{"compound": "ScCuO₂", "space_group": "P2₁/c, #14", "method": "ML-DFT-HSE06", "electronic permittivity": 4.9}
{"compound": "SnI₂O₆F₂", "space_group": "P2₁, #4", "method": "ML-DFT-HSE06", "electronic permittivity": 3.2}